ML estimates for possibly hypothetical materials (not first-principles results)

formula & symmetry & functional & remark & highest zone-center phonon frequency [cm⁻¹] \\
\hline
Ga2Ge2O7 & P2_1/c, monoclinic & ML-r2SCAN0 & without LO-TO splitting & 1050 \\
La6Ni6P16S & Cm, monoclinic & ML-r2SCAN & without LO-TO splitting & 443 \\
O12Si3V2Y2 & C2/c, monoclinic & ML-r2SCAN0 & without LO-TO splitting & 1090 \\
FeIr3O12P3 & Imma, orthorhombic & ML-r2SCAN+U & without LO-TO splitting & 1140 \\